Estimated by a model fitted to DFT

2H-AlN, Cl_i-H_i pair by surrogate HSE06 → binding energy at E_F = the valence band's top -0.04 eV